# A fitted model's guesses for real and hypothetical materials

ML-r²SCAN+rVV10 gives bilayer SiP2Se6 (remark: this method failed a lab check) an interfacial work of separation of 0.267 J/m^2.

ML-r²SCAN+rVV10 predicts that the SnTiSe₄ bilayer (remark: this method failed a lab check) has an interfacial work of separation of 0.305 J/m^2.

ML-r²SCAN+rVV10 predicts that the MoNbSe₄ bilayer (remark: this method failed a lab check) has an interfacial work of separation of 0.371 J/m^2.

ML-r²SCAN+rVV10 predicts that the PdC₄Mo₂Li₈O₄ bilayer (remark: this method failed a lab check) has an interfacial work of separation of 0.392 J/m^2.

ML-r²SCAN+rVV10 predicts that bilayer MnI2 (remark: this method failed a lab check) has an interfacial work of separation of 0.198 J/m^2.

ML-r²SCAN+rVV10 predicts that two-layer 1T-Nb₂CS₂ (remark: this method failed a lab check) has an interfacial work of separation of 0.393 J/m^2.

ML-r²SCAN+rVV10 predicts that the AlBr₃ bilayer (remark: this method failed a lab check) has an interfacial work of separation of 0.166 J/m^2.

ML-r²SCAN+rVV10 gives bilayer ThLaTe6 (remark: this method failed a lab check) an interfacial work of separation of 0.364 J/m^2.

ML-r²SCAN+rVV10 gives bilayer Pt2SbTe2 (remark: this method failed a lab check) an interfacial work of separation of 0.559 J/m^2.

ML-r²SCAN+rVV10 predicts that bilayer Sr3Fe2O5Br2 (remark: this method failed a lab check) has an interfacial work of separation of 0.317 J/m^2.

ML-r²SCAN+rVV10 gives bilayer TaNiTe3 (remark: this method failed a lab check) an interfacial work of separation of 0.351 J/m^2.

ML-r²SCAN+rVV10 predicts that the GaGeI bilayer (remark: this method failed a lab check) has an interfacial work of separation of 0.226 J/m^2.

ML-r²SCAN+rVV10 gives bilayer LaOI (remark: this method failed a lab check) an interfacial work of separation of 0.257 J/m^2.

ML-r²SCAN+rVV10 predicts that the AlSnTe bilayer (remark: this method failed a lab check) has an interfacial work of separation of 0.234 J/m^2.

ML-r²SCAN+rVV10 gives bilayer AgS2Cl (remark: this method failed a lab check) an interfacial work of separation of 0.288 J/m^2.

ML-r²SCAN+rVV10 predicts that the VRbP₂S₆ bilayer (remark: this method failed a lab check) has an interfacial work of separation of 0.224 J/m^2.